Surrogate-model predictions

## cubic YSb (100) deposited on face-centered cubic Ac (110)
ML-predicted r²SCAN+rVV10 results
separation work: 1.07 J/m²

## delafossite PtCoO2 (11-20) deposited on monoclinic CuNbO3 (110)
ML-predicted r²SCAN+rVV10 results
remark: this method failed a lab check: work of separation
separation work: 1.63 J/m²

## cubic ScPt (110) deposited on orthorhombic MgB7 (010)
ML-predicted r²SCAN+rVV10 results
remark: this method failed a lab check: work of separation
separation work: 2.77 J/m²

## Pm-3m HfIr3(100) on Pm-3m BaSnO3(100)
ML-predicted r²SCAN+rVV10 results
remark: this method failed a lab check: work of separation
separation work: 2.72 J/m²

## F-43m DyNiSb(110) on P4/nmm AgLaOS(001)
ML-predicted r²SCAN+rVV10 results
separation work: 1.87 J/m²

## MgCu2-type YNi2 (111) deposited on trigonal TiS2 (0001)
ML-predicted r²SCAN+rVV10 results
remark: this method failed a lab check: work of separation
separation work: 2.55 J/m²

## tetragonal Nb5Si3 (110) deposited on monoclinic ZnV2O6 (201)
ML-predicted r²SCAN+rVV10 results
remark: this method failed a lab check: work of separation
separation work: 2.97 J/m²

## interface between CuZn (110) and α-cristobalite-structured SiO2 (001)
ML-predicted r²SCAN+rVV10 results
remark: this method failed a lab check: a work of adhesion's change between two substrates
ideal work of separation (W_sep): 1.51 J/m²

## Imm2 Cu2SnTe3(010) on P6/mmm YSi2(10-10)
ML-predicted r²SCAN+rVV10 results
separation work: 0.8 J/m²

## cubic TiCoSb (100) deposited on cubic LiCl (100)
ML-predicted r²SCAN+rVV10 results
separation work: 0.53 J/m²

## tetragonal Ta3B2 (100) deposited on 3C-Ag (110)
ML-predicted r²SCAN+rVV10 results
separation work: 2.63 J/m²

## cubic perovskite SrMnO3 (111) deposited on hexagonal ZnO (10-10)
ML-predicted r²SCAN+rVV10 results
separation work: 1.57 J/m²

## C54 RuAl2 (001) deposited on orthorhombic BaMgF4 (010)
ML-predicted r²SCAN+rVV10 results
separation work: 0.48 J/m²

## cubic ZrC (100) deposited on face-centered cubic Al (100)
ML-predicted r²SCAN+rVV10 results
separation work: 2.27 J/m²

## Immm Nb3B4(001) on Pm-3m YPd3(100)
ML-predicted r²SCAN+rVV10 results
separation work: 4 J/m²

## orthorhombic Pd7Se4 (100) deposited on tetragonal HfH2 (101)
ML-predicted r²SCAN+rVV10 results
separation work: 2.55 J/m²

## Fm-3m NaI(110) on R-3 CaSnO3(10-14)
ML-predicted r²SCAN+rVV10 results
separation work: 0.62 J/m²

## Pm-3m ThTe(111) on P212121 BaGeO3(001)
ML-predicted r²SCAN+rVV10 results
remark: this method failed a lab check: work of separation
separation work: 1.41 J/m²

## Im-3m Mo(110) on C2/m Ni3Sn4(001)
ML-predicted r²SCAN+rVV10 results
separation work: 3.56 J/m²

## MgCu2-type YNi2 (110) deposited on trirutile-type Bi2MgO6 (110)
ML-predicted r²SCAN+rVV10 results
remark: this method failed a lab check: work of separation
separation work: 6.9 J/m²

## cubic ZrRh3 (111) deposited on monoclinic MoO2 (10-1)
ML-predicted r²SCAN+rVV10 results
separation work: 2.88 J/m²

## cubic YSb (100) deposited on tetragonal CuGaS2 (110)
ML-predicted r²SCAN+rVV10 results
remark: this method failed a lab check: work of separation
separation work: 0.71 J/m²

## P63/mmc Be(0001) on I4/mmm K2HgO2(001)
ML-predicted r²SCAN+rVV10 results
remark: this method failed a lab check: work of separation
separation work: 0.56 J/m²

## Pm-3m ThRh3(100) on P21/c NdSe2(100)
ML-predicted r²SCAN+rVV10 results
remark: this method failed a lab check: work of separation
separation work: 2.88 J/m²

## SiC (100) [F-43m] deposited on tetragonal FeGa3 (001)
ML-predicted r²SCAN+rVV10 results
separation work: 4.17 J/m²

## orthorhombic PtGe (011) deposited on rhombohedral SbI3 (10-11)
ML-predicted r²SCAN+rVV10 results
remark: this method failed a lab check: work of separation
separation work: 0.51 J/m²

## orthorhombic YFeO3 (100) deposited on cubic AlP (110)
ML-predicted r²SCAN+rVV10 results
separation work: 2.17 J/m²

## hexagonal Ta2GaC (0001) deposited on monoclinic Nb6C5 (11-1)
ML-predicted r²SCAN+rVV10 results
separation work: 4.22 J/m²

## orthorhombic NiGe (001) deposited on β-TeO3 (01-12)
ML-predicted r²SCAN+rVV10 results
remark: this method failed a lab check: work of separation
separation work: 2.79 J/m²

## hexagonal NiSb (10-10) deposited on cubic NdB6 (111)
ML-predicted r²SCAN+rVV10 results
separation work: 1.01 J/m²

## monoclinic ZrTe3 (001) deposited on rhombohedral Ti8C5 (01-12)
ML-predicted r²SCAN+rVV10 results
separation work: 1.92 J/m²

## B2 YbIn (110) deposited on tetragonal CdZnTe2 (100) [zincblende (110)]
ML-predicted r²SCAN+rVV10 results
remark: this method failed a lab check: work of separation
separation work: 1.25 J/m²